Rough figures, taken from calculations and perturbed at random.

[approximate DFT-HSE06] The (+/2+) thermodynamic transition level above the valence band edge for a pair made of substitutional O and substitutional As in C (Fd-3m, no. 227) is 0.50 eV.
The approximate HSE06+SOC data give the barrier height for electrons going from In₀.₂₅Ga₀.₇₅As₀.₁₈₇₅P₀.₈₁₂₅ to GaAs₀.₇₅P₀.₂₅ for the In₀.₂₅Ga₀.₇₅As₀.₁₈₇₅P₀.₈₁₂₅/GaAsP (P content 25%) heterojunction grown on GaAs₀.₇₅P₀.₂₅(001) as 0.0 eV.
System: a pair made of an interstitial H atom and an interstitial H atom in monoclinic O₂Zr; functional: approximate DFT-HSE06; metastable (+/2+) thermodynamic transition level below the conduction band edge: about 0.0 eV.
For the (0/2+) thermodynamic transition level above the valence band edge for a pair made of a S substitutional on O and an In substitutional on Ga in β-Ga₂O₃ (C2/m, no. 12), the approximate DFT-r2SCAN value is 0.7 eV.
Q: What is the approximate r2SCAN+rVV10 with HSE06 band edges barrier height for holes going from BiClTe to LaOBr for the LaOBr/BiClTe vdW heterojunction (remark: this method failed a lab check: barrier for holes)? A: about 1.82 eV.
Density functional theory with approximate DFT-r2SCAN puts the impurity segregation energy (interface minus bulk Si₀.₅Ge₀.₅) for substitutional Se on Ge or Si sites at the Si₀.₅Ge₀.₅/Si(110) interface (impurity sheet density 1.19×10¹⁴ cm⁻²) (remark: the alloy is an ordered stand-in) at -0.03 eV.
Using approximate DFT-r2SCAN, we find that the energy of segregation per defect for a Σ3(111) GB in Ir with S segregated to the large-volume substitutional site in a 3-fold supercell is about -0.56 eV.
Using approximate DFT-r2SCAN, we find that the binding energy for C_{O}⁶⁺ + V_{O}²⁺ ⇌ (C_{O}–V_{O})⁸⁺ (positive if bound) for C on O's site next to a vacancy of O in α-Al2O3 (R-3c) (remark: the host may rearrange around C_O–v_O(+8); C_O–v_O(+8) may not be converged; C_O(+6) may not be converged) is about -3.57 eV.
With the approximate DFT-r2SCAN functional, the substitutional impurity energy in the second atomic plane of germanium, referenced to the principal interface site for substitutional Si on the Ge site at the GaAs/Ge(110) interface (impurity sheet density 1.46×10¹⁴ cm⁻²) works out to about 0.06 eV.
Question: For a Bi₂Te₂S(0001)/Ge₄As₂Te₇(0001) junction, what is the barrier height for electrons going from Ge₄As₂Te₇ to Bi₂Te₂S in approximate r2SCAN+rVV10 with HSE06 band edges? Answer: about -0.35 eV.
With exchange and correlation described by approximate DFT-r2SCAN, the vacancy formation energy for vacancy-assisted diffusion of substitutional Au on W sites in W is about 3.86 eV.
Turning to the GeBi₂Te₄/phosphorene vdW heterojunction, the approximate r2SCAN+rVV10 with HSE06 band edges barrier height for electrons going from phosphorene to GeBi₂Te₄ amounts to -0.63 eV.
The approximate DFT-HSE06 number for the binding energy for neutral defects (positive if bound) of F on O's site next to La on Al's site in alpha-Al2O3 (R-3c) is 0.80 eV.
The table lists the approximate DFT-HSE06 energy change on moving the impurity from bulk silicon to the interface for Cl as an interstitial at the interface of Si0.5Ge0.5 on Si(001) (1.69×10¹⁴ per cm²) (remark: the alloy is an ordered stand-in) as about 0.0 eV.
For a system consisting of a hexagonal MoS₂(0001)/SrSb₂O₆(11-20) junction, the approximate r2SCAN+rVV10 with HSE06 band edges barrier height for holes going from MoS₂ to SrSb₂O₆ is about 2.74 eV.
Property: free energy change per solute atom on segregation from the bulk to grain boundaries; system: Os-doped Al at 650 K; approximate DFT-r2SCAN value: -0.47 eV.
For Li on Zn's site next to Li on Zn's site in zinc-blende ZnSe (F-43m), we find the approximate DFT-HSE06 binding energy for neutral defects (positive if bound) to be about 0.5 eV.
Within the approximate r2SCAN+rVV10 with HSE06 band edges approximation, the barrier height for holes going from BiGaO₃ to SiC for a BiGaO₃(010)/4H SiC(11-20) junction takes the value about -0.7 eV.
